Machine-learning estimates for possibly hypothetical materials (not first-principles results):

Compound, Theory, Remark, Formation energy [eV/atom]
amorphous Y47Ta42Mg11 oxide, ML-r²SCAN, a learned potential made the glass, -3.26
amorphous Ga₀.₁₄Ge₀.₁₇Sb₀.₂₇Se₀.₄₂, ML-r²SCAN+D3, a learned potential made the glass, -0.21
"amorphous MgSiTaOxNy (Mg:Si:Ta = 50:34:16, O:N = 77:23)", ML-r²SCAN, a learned potential made the glass, -2.47
amorphous Si₀.₆₉La₀.₃₁O₁.₈₄₅, ML-r²SCAN, a learned potential made the glass, -3.18
amorphous Ge40Si10Sb17S33, ML-r²SCAN+D3, a learned potential made the glass, -0.14
amorphous Al84Si16 oxide, ML-r²SCAN, a learned potential made the glass, -3.08
"amorphous SiScTiOxNy (Si:Sc:Ti = 76:19:5, O:N = 72:28)", ML-r²SCAN, a learned potential made the glass, -2.47
amorphous Ti59Sb41 oxynitride with 30% N, ML-r²SCAN, a learned potential made the glass, -1.82